Calculated results with some random noise added

* beta-gallium oxide, fluorine–titanium complex (F_{O}–Ti_{Ga}): approximate HSE06 pairing energy (F_{O} (q = +1) + Ti_{Ga} (q = +1) -> (F_{O}-Ti_{Ga}) (q = +2), positive means attraction) -0.74 eV
* cubic scandium oxide in Ia-3, nitrogen–vacancy complex (N_{O}–Va_{Sc}): approximate HSE06 Ec − ε(0/-3) 2.67 eV
* ferroelectric orthorhombic hafnium oxide, carbon–nitrogen complex (C_{O}–N_{O}): approximate HSE06 pairing energy (C_{O} (q = +1) + N_{O} (q = -1) -> (C_{O}-N_{O}) (q = 0), positive means attraction) 2 eV
* ZnSe in F-43m, W migration by the interstitial mechanism, zinc-blende, charge +3, unpaired electrons: 3: approximate HSE06 energy barrier for three-dimensional migration 1.4 eV
* C in Fd-3m, Cr migration by the interstitial mechanism, diamond-cubic, charge 0: approximate r2SCAN (remark: At the highest saddle the closed shell isn't the lowest electronic state) energy barrier for three-dimensional migration 3.1 eV
* Ge (germanium), vacancy–hydrogen complex (Va_{Ge}–H_{i}): approximate HSE06 (remark: at or just beyond a band edge in HSE06) ε(+1/0) − Ev 0.23 eV
* HfZrO4 in Pc, C on O's site next to Si on Hf's site, an ordered alloy: approximate HSE06 ε(+4/+2) − Ev 2.87 eV
* alpha-alumina in R-3c, gallium–vacancy complex (Ga_{Al}–Va_{O}): approximate HSE06 pairing energy (Ga_{Al} (q = -1) + Va_{O} (q = 0) -> (Ga_{Al}-Va_{O}) (q = -1), positive means attraction) 1.69 eV
* Nb (niobium), vacancy-mediated cobalt diffusion on the niobium sublattice: approximate r2SCAN energy barrier for three-dimensional migration 1.8 eV
* CuAu-I ordered In0.5Ga0.5As in P-4m2, vacant gallium site, ordered arrangement of the alloy atoms: approximate HSE06 (remark: v_Ga can rearrange into a lower defect) ε(-2/-3) − Ev 0.65 eV
* AlN (aluminum nitride), calcium–yttrium complex (Ca_{Al}–Y_{Al}): approximate HSE06 pairing energy (Ca_{Al} (q = -1) + Y_{Al} (q = 0) -> (Ca_{Al}-Y_{Al}) (q = -1), positive means attraction) -0.01 eV
* InGaZnO4 (IGZO) in P2/m, diffusion of interstitial platinum, ordered crystalline, charge state +2: approximate r2SCAN Em along [0 1 0] 2.21 eV
* LiTaO3 (lithium tantalate) in R3c, diffusion of interstitial silver, rhombohedral, charge state +2, unpaired electrons: 1: approximate r2SCAN energy barrier for migration within the (0 0 1) plane 1.48 eV
* bixbyite indium oxide in Ia-3, silicon–titanium complex (Si_{In}–Ti_{In}): approximate HSE06 pairing energy (Si_{In} (q = +1) + Ti_{In} (q = +1) -> (Si_{In}-Ti_{In}) (q = +2), positive means attraction) -0.01 eV
* GaN (gallium nitride), aluminum–tin complex (Al_{Ga}–Sn_{Ga}): approximate HSE06 pairing energy (neutral pair from neutral constituents, positive means attraction) -0.18 eV
* ordered Si0.5Ge0.5 in F-43m, diffusion of interstitial indium, ordered zinc-blende, charge state +1: approximate r2SCAN (remark: In r2SCAN the search met a form with two or more host atoms on other elements' sites, 1.3 eV under the path's top) energy barrier for three-dimensional migration 2.07 eV
* rhombohedral LaAlO3 in R-3c, F on O's site next to Mg on Al's site: approximate HSE06 ε(+1/0) − Ev 0.28 eV
* zinc-blende boron nitride, vacancy–hydrogen complex (Va_{N}–H_{i}): approximate HSE06 (remark: v_N–H_i(-1) can rearrange into a lower defect; v_N–H_i can rearrange into a lower defect) Ec − ε(0/-1) 0.82 eV
* Si2N2O in Cmc21, Pt migration by the interstitial mechanism, orthorhombic, charge 0: approximate r2SCAN Em along [0 0 1] 1.18 eV
* zircon (ZrSiO4), fluorine–nitrogen complex (F_{O}–N_{O}): approximate HSE06 pairing energy (F_{O} (q = +1) + N_{O} (q = 0) -> (F_{O}-N_{O}) (q = +1), positive means attraction) 0.42 eV
* A-type lanthanum oxide, strontium–vacancy complex (Sr_{La}–Va_{O}): approximate HSE06 ε(+1/0) − Ev 3.66 eV
* diamond cubic Si in Fd-3m, interstitial F: approximate HSE06 ε(+1/-1) − Ev 0.81 eV
* GaAs (gallium arsenide), gallium–hydrogen complex (Ga_{As}–H_{i}): approximate HSE06 Ec − ε(+1/0) 0.97 eV
* ZnO (zinc oxide), magnesium–magnesium complex (Mg_{Zn}–Mg_{Zn}): approximate HSE06 pairing energy (Fermi energy at mid-gap, positive means attraction) 0.03 eV